ML estimates for possibly hypothetical materials:

When Cs3MgTiBr9 [P6322] is calculated with ML-r²SCAN, the electronic permittivity by r2SCAN is 3.34.